Machine-learning estimates, not calculations

NbPd₃(001) (I4/mmm)/Bi₂TeO₅(100) (Aem2) stack / ML-r²SCAN+rVV10 (remark: this method failed a lab check: work of separation) / work per unit area to separate the interface into two free surfaces 2.4 J m⁻²
Ca(111) deposited on Li₃PO₄(010) / ML-r²SCAN+rVV10 (remark: this method failed a lab check: a work of adhesion's change between two substrates) / reversible work per unit area to separate the interface into two free surfaces 0.6 J m⁻²
I4/mmm In(001) on I-42m Ag2BaGeS4(100) / ML-r²SCAN+rVV10 (remark: this method failed a lab check: work of separation) / work per unit area to separate the interface into two free surfaces 0.5 J m⁻²
Mo₃Si(110) (Pm3̄n)/YSi₂(101̄0) (P6/mmm) stack / ML-r²SCAN+rVV10 / work per unit area to separate the interface into two free surfaces 4.8 J m⁻²
Pnma ZrPtGe(001) on Fm-3m VH2(111) / ML-r²SCAN+rVV10 / work per unit area to separate the interface into two free surfaces 2.4 J m⁻²
NaBr(110) (Fm3̄m)/K₂PtCl₄(201) (P4/mmm) stack / ML-r²SCAN+rVV10 / work per unit area to separate the interface into two free surfaces 0.2 J m⁻²
Rh(111) deposited on TaC(001) / ML-r²SCAN+rVV10 (remark: this method has passed no lab check, and failed one on pairs that react) / reversible work per unit area to separate the interface into two free surfaces 3.9 J m⁻²
NbAs(103) (I4₁md)/Ar(100) (Fm3̄m) stack / ML-r²SCAN+rVV10 (remark: this method failed a lab check: work of separation) / work per unit area to separate the interface into two free surfaces 0.2 J m⁻²
Sn₂S₃(001) (Pnma)/BaF₂(111) (Fm3̄m) stack / ML-r²SCAN+rVV10 / work per unit area to separate the interface into two free surfaces 0.3 J m⁻²
Pd₃Te₂(021) (Cmcm)/CuAu(110) (P4/mmm) stack / ML-r²SCAN+rVV10 / work per unit area to separate the interface into two free surfaces 2.1 J m⁻²
TmTl(110) (Pm3̄m)/ScTaO₄(110) (P2/c) stack / ML-r²SCAN+rVV10 (remark: this method failed a lab check: work of separation) / work per unit area to separate the interface into two free surfaces 1.8 J m⁻²
TiSi₂(010) (Cmcm)/TiSi(110) (Pnma) stack / ML-r²SCAN+rVV10 / work per unit area to separate the interface into two free surfaces 3 J m⁻²
Im-3m K(100) on I41/amd In2S3(001) / ML-r²SCAN+rVV10 (remark: this method failed a lab check: work of separation) / work per unit area to separate the interface into two free surfaces 1.1 J m⁻²
ThRh₃(100) (Pm3̄m)/MgAu(100) (Pm3̄m) stack / ML-r²SCAN+rVV10 / work per unit area to separate the interface into two free surfaces 3.7 J m⁻²
CaTi₂O₄(021) (Cmcm)/Nb(100) (Im3̄m) stack / ML-r²SCAN+rVV10 / work per unit area to separate the interface into two free surfaces 3.3 J m⁻²
K(110) (Im3̄m)/Mo₃Te₄(101̄1) (R3̄) stack / ML-r²SCAN+rVV10 / work per unit area to separate the interface into two free surfaces 1.2 J m⁻²
Cu(110) (Fm3̄m)/Ta₂N(101̄0) (P3̄1m) stack / ML-r²SCAN+rVV10 / work per unit area to separate the interface into two free surfaces 3.3 J m⁻²
SrO(100) (Fm3̄m)/MgTi₂O₅(110) (Cmcm) stack / ML-r²SCAN+rVV10 / work per unit area to separate the interface into two free surfaces 1 J m⁻²
V₃B₄(001) (Immm)/BaAg₂(112) (Imma) stack / ML-r²SCAN+rVV10 / work per unit area to separate the interface into two free surfaces 2.1 J m⁻²
Cs(110) (Im3̄m)/Gd₂BiO₂(001) (I4/mmm) stack / ML-r²SCAN+rVV10 / work per unit area to separate the interface into two free surfaces 1.1 J m⁻²
I4/mmm In(110) on I4/mcm Fe2B(101) / ML-r²SCAN+rVV10 / work per unit area to separate the interface into two free surfaces 2.3 J m⁻²
Ti₂C(110) (Fd3̄m)/Ho(0001) (P6₃/mmc) stack / ML-r²SCAN+rVV10 / work per unit area to separate the interface into two free surfaces 3.5 J m⁻²
Cu(001) on InTaO4(−111) (wolframite structure) / ML-r²SCAN+rVV10 (remark: this method failed a lab check: a work of adhesion's change between two substrates) / reversible work per unit area to separate the interface into two free surfaces 1.2 J m⁻²
Pm-3m TmMg(100) on I41/amd TiO2(112) / ML-r²SCAN+rVV10 (remark: this method failed a lab check: work of separation) / work per unit area to separate the interface into two free surfaces 2.9 J m⁻²
Ag(111) deposited on Mo-terminated MoB₂(0001) / ML-r²SCAN+rVV10 (remark: this method has passed no lab check, and failed one on pairs that react) / reversible work per unit area to separate the interface into two free surfaces 3 J m⁻²
Nb₃Au(110) (Pm3̄n)/CuSe₂(010) (Pnnm) stack / ML-r²SCAN+rVV10 / work per unit area to separate the interface into two free surfaces 3.9 J m⁻²
TiIr₃(100) (Pm3̄m)/LaZn₅(0001) (P6/mmm) stack / ML-r²SCAN+rVV10 / work per unit area to separate the interface into two free surfaces 4.6 J m⁻²
Pm-3m ZrRu(110) on R-3c Ti2O3(11-20) / ML-r²SCAN+rVV10 / work per unit area to separate the interface into two free surfaces 3.1 J m⁻²
TiSe(101̄0) (P6₃/mmc)/Ho₂O₂Se(011̄1) (P3̄m1) stack / ML-r²SCAN+rVV10 (remark: this method failed a lab check: work of separation) / work per unit area to separate the interface into two free surfaces 0.8 J m⁻²
NiGe(001) (Pnma)/NbN(101̄0) (P6̄m2) stack / ML-r²SCAN+rVV10 / work per unit area to separate the interface into two free surfaces 1.9 J m⁻²
MgS(100) (Fm3̄m)/B₆O(011̄2) (R3̄m) stack / ML-r²SCAN+rVV10 / work per unit area to separate the interface into two free surfaces 1.6 J m⁻²
Al(110) (Fm3̄m)/CuTe(001) (Pmmn) stack / ML-r²SCAN+rVV10 / work per unit area to separate the interface into two free surfaces 0.5 J m⁻²